Tl3H19C23N16 (C2/c) / ML-HSE06 / estimated band gap: 4.66 eV
Gd₂MoO₂ (I4/mmm, #139), neutral gadolinium vacancy, Gd-rich growth conditions / ML-r2SCAN / formation energy: 4.03 eV
film of Zn(0001) on La₂O₃(0001) (A-type sesquioxide type) / ML-r²SCAN+rVV10 with HSE06 band edges / electron barrier: 2.05 eV
amorphous Zr56B44 / ML-r2SCAN (remark: a learned potential made the glass) / formation energy: -0.37 eV/atom
Cu2TaO3 (Cmcm) / ML-r2SCAN / estimated band gap: 0.00 eV
cubic PbTiO₃(100)/SbI₃(011̄2) interface / ML-r²SCAN+rVV10 (remark: this method failed a lab check) / work of separation: 0.33 J/m²
ErHg2Al (Fm-3m), (110) surface / ML-LDA / surface energy: 1.00 J/m²
In in Cu at 900 K / ML-r2SCAN / free energy of segregation to grain boundaries: -0.54 eV
BaAc₂V₂O₇ (I4/mmm, #139) / ML-r²SCAN+U / formation energy: -3.21 eV per atom
SiS₂ (I4̄2d, #122), phosphorus dopant on a silicon site, in the growth limit that most favours this defect / ML-r²SCAN with HSE06 band edges (remark: further charges may be stable) / formation energy with Fermi level in mid gap: 0.72 eV
Sr₃SnS₄ (I4/mmm, #139), (110) facet / ML-r²SCAN+rVV10 / ionization energy: 3.93 eV
Sr₄SnBiO (Cmcm, #63) / ML-r²SCAN+rVV10 / estimated band gap: 0.00 eV